ML-r2SCAN with HSE06's shift gives amorphous titanium hafnium niobium oxide (Ti0.38Hf0.34Nb0.28O2.14) (remark: a learned potential made the glass; this method failed a lab check) an estimated Tauc gap of 4.2 eV.
ML-r2SCAN with HSE06's shift gives amorphous Zr80Lu20 oxide (remark: a learned potential made the glass; this method failed a lab check) an estimated Tauc gap of 5.1 eV.
ML-r2SCAN with HSE06's shift gives amorphous Al31Si29Y20B20 oxide (remark: a learned potential made the glass; this method failed a lab check) an estimated Tauc gap of 6.5 eV.
ML-r2SCAN with HSE06's shift gives a-Ge-Te-Se-In (18 at.% Te, 13 at.% Se and 7 at.% In, balance Ge) (remark: a learned potential made the glass; this method failed a lab check) an estimated Tauc gap of 0.4 eV.
ML-r2SCAN with HSE06's shift predicts that amorphous As24Sr37Se39 (remark: a learned potential made the glass; this method failed a lab check) has an estimated Tauc gap of 2.1 eV.
ML-r2SCAN with HSE06's shift predicts that a-ZrZnON (23 at.% Zr, 21.2 at.% Zn, 32.9 at.% O and 22.9 at.% N) (remark: a learned potential made the glass; this method failed a lab check) has an estimated Tauc gap of 3.0 eV.
ML-r2SCAN with HSE06's shift gives amorphous P20Sb23Se22Te35 (remark: a learned potential made the glass; this method failed a lab check) an estimated Tauc gap of 0.8 eV.
ML-r2SCAN with HSE06's shift gives amorphous Hf75Te20La5 oxide (remark: a learned potential made the glass; this method failed a lab check) an estimated Tauc gap of 4.3 eV.
ML-r2SCAN with HSE06's shift predicts that amorphous boron hafnium zirconium yttrium oxide (B0.34Hf0.32Zr0.24Y0.1O1.78) (remark: a learned potential made the glass; this method failed a lab check) has an estimated Tauc gap of 5.5 eV.
ML-r2SCAN with HSE06's shift gives amorphous Si60P20Ni20 oxide (remark: a learned potential made the glass; this method failed a lab check) an estimated Tauc gap of 5.6 eV.
ML-r2SCAN with HSE06's shift predicts that a-Sb-Se-Te (36 at.% Se and 19 at.% Te, balance Sb) (remark: a learned potential made the glass; this method failed a lab check) has an estimated Tauc gap of 0.9 eV.
ML-r2SCAN with HSE06's shift predicts that amorphous silicon boron aluminum oxide (Si0.45B0.4Al0.15O1.725) (remark: a learned potential made the glass; this method failed a lab check) has an estimated Tauc gap of 7.5 eV.
ML-r2SCAN with HSE06's shift gives amorphous Hf91Si5Al4 oxynitride with 50% N (remark: a learned potential made the glass; this method failed a lab check) an estimated Tauc gap of 3.3 eV.
ML-r2SCAN with HSE06's shift predicts that amorphous silicon aluminum oxide (Si0.8Al0.2O1.9) (remark: a learned potential made the glass; this method failed a lab check) has an estimated Tauc gap of 7.0 eV.
ML-r2SCAN with HSE06's shift gives amorphous Ge31Sb19Lu50 (remark: a learned potential made the glass; this method failed a lab check) an estimated Tauc gap of 1.9 eV.
ML-r2SCAN with HSE06's shift gives amorphous Zr55Ta45 oxide (remark: a learned potential made the glass; this method failed a lab check) an estimated Tauc gap of 4.8 eV.
ML-r2SCAN with HSE06's shift gives a-SiAlON (33.5 at.% Si, 1.4 at.% Al, 57.3 at.% O and 7.8 at.% N) (remark: a learned potential made the glass; this method failed a lab check) an estimated Tauc gap of 6.4 eV.
ML-r2SCAN with HSE06's shift gives amorphous bismuth titanium lead oxide (Bi0.58Ti0.25Pb0.17O1.54) (remark: a learned potential made the glass; this method failed a lab check) an estimated Tauc gap of 3.3 eV.
ML-r2SCAN with HSE06's shift gives amorphous Hf52Ta48 oxide (remark: a learned potential made the glass; this method failed a lab check) an estimated Tauc gap of 4.8 eV.
ML-r2SCAN with HSE06's shift predicts that a-SiAlON (28.4 at.% Si, 13.4 at.% Al, 21 at.% O and 37.3 at.% N) (remark: a learned potential made the glass; this method failed a lab check) has an estimated Tauc gap of 4.9 eV.
ML-r2SCAN with HSE06's shift predicts that amorphous Ti81Al19 oxide (remark: a learned potential made the glass; this method failed a lab check) has an estimated Tauc gap of 4.0 eV.
ML-r2SCAN with HSE06's shift gives amorphous bismuth tantalum titanium oxide (Bi0.43Ta0.38Ti0.19O1.975) (remark: a learned potential made the glass; this method failed a lab check) an estimated Tauc gap of 3.9 eV.
ML-r2SCAN with HSE06's shift predicts that amorphous magnesium lutetium oxide (Mg0.72Lu0.28O1.14) (remark: a learned potential made the glass; this method failed a lab check) has an estimated Tauc gap of 4.5 eV.
ML-r2SCAN with HSE06's shift predicts that amorphous hafnium titanium tungsten scandium oxide (Hf0.43Ti0.38W0.12Sc0.07O2.085) (remark: a learned potential made the glass; this method failed a lab check) has an estimated Tauc gap of 4.1 eV.